compound, space group, system, method, remark, result
Ti₂Y₃Ir₂, #12, -, ML-DFT-r2SCAN, -, formation energy per atom -0.6 eV per atom
CaMg6NiO8, P4/mmm, "(112) surface, from the bulk band edges", ML-r2SCAN+U, -, VBM depth below vacuum 4.8 eV
"TiC(100)/ZnSe(110) Schottky contact, coincidence cell 2", -, -, ML-r2SCAN+rVV10 with HSE06 band edges, this method failed a lab check, Schottky barrier to the conduction band 1.2 eV
CuTe/InAs(001) interface, -, -, ML-DFT-r2SCAN, -, interface energy 0.4 J m⁻²
Nd₂O₂Te(103) covered by CdGeAs₂(100), -, -, ML-r2SCAN+rVV10, this method failed a lab check, work of interfacial separation 0.8 J m⁻²
amorphous Sr50Ge42Mg8 oxide, -, -, ML-DFT-HSE06, a learned potential made the glass, predicted band gap Eg including band-tail states 4.7 eV
AgMnAsS₄, #74, -, ML-DFT-r2SCAN, without LO-TO splitting, highest Γ-point phonon frequency 339 cm^-1
CuZn₅(0001) slab, #189, -, ML-RPBE, -, DFT-RPBE adsorption energy E_ads of H 0.3 eV
InGeTe₃ bilayer, -, -, ML-r2SCAN+rVV10, this method failed a lab check, interlayer separation energy 0.26 J m⁻²
NaMg₂AlSe₄, #121, "Na diffusing interstitially, ion charge: 1, path: the easiest", ML-r2SCAN+rVV10 on a learned potential's paths, -, E_mig 0.2 eV
Al(111)/KLaO₂(0001) Schottky contact, -, -, ML-r2SCAN+rVV10 with HSE06 band edges, this method failed a lab check, Schottky barrier to the conduction band 4.3 eV
SrSnNiF₆, #102, -, ML-r2SCAN+U, without LO-TO splitting, highest Γ-point phonon frequency 461 cm^-1
Ir₂Rh₂In, #15, -, ML-DFT-r2SCAN, -, ωp 3.2 eV
"PbHfO₃/LaAlₓSc₁₋ₓO₃ (x = 0.75), (001) orientation, at the in-plane lattice constant of PbTiO₃", -, -, an ML model of a dielectric-dependent hybrid + SOC, this method failed a lab check, valence band offset Ev(PbHfO₃) − Ev(LaAl₀.₇₅Sc₀.₂₅O₃) 0.8 eV
MnLa2S4, Fd-3m, -, ML-DFT-r2SCAN, -, electron band mass 0.7 m_e
amorphous Mg₀.₅₅Si₀.₃₃Sr₀.₁₂OxNy (N/(N+O) = 0.25), -, -, ML-DFT-HSE06, a learned potential made the glass, predicted band gap Eg including band-tail states 3.8 eV